Calculated results with some random noise added

approximate r²SCAN predicts that sodium interstitial migration in Ge (space group Fd-3m, No. 227) (diamond-cubic, charge state +1) has a migration barrier for 3D diffusion of 0.81 eV.
approximate HSE gives vacancy-mediated magnesium diffusion on the hafnium sublattice in HfO<sub>2</sub> (space group P2<sub>1</sub>/c, No. 14) (monoclinic, charge state -6) (remark: The guest and the vacancy have formal charges of one sign, so they may repel, and be kept together only by the definition) an energy barrier for migration along [0 0 1] of 2.34 eV.
approximate HSE predicts that a carbon substitutional on oxygen next to a strontium substitutional on hafnium in HfZrO<sub>4</sub> (space group Pc, No. 7) (ordered alloy) (remark: C_O–Sr_Hf(+4) may not be converged; the host may rearrange around C_O(+6); C_O(+6) may not be converged) has a complex binding energy (energy released on pairing) for (C<sub>O</sub>-Sr<sub>Hf</sub>)<sup>4+</sup> from C<sub>O</sub><sup>6+</sup> + Sr<sub>Hf</sub><sup>2-</sup> of 2.52 eV.
approximate HSE gives a hafnium substitutional on silicon next to a vacant silicon site in beta-Si<sub>3</sub>N<sub>4</sub> (space group P6<sub>3</sub>/m, No. 176) (remark: the host may rearrange around Hf_Si–v_Si(-2); Hf_Si–v_Si(-4) may not be converged; Hf_Si–v_Si can rearrange into a lower defect) a (2−/4−) level's depth below the conduction band minimum of 3.13 eV.